Surrogate-model predictions for known or invented materials (not first-principles results)

1. chalcopyrite InCuTe2, Sn at the In position (Sn_In): ML-DD-RSH-CAM (remark: further charges may be stable) transition level above valence band (0/-1) 1.2 eV
2. ZnGaAsTe [R3m]: ML-GW (G0W0@r2SCAN) predicted band gap 1.3 eV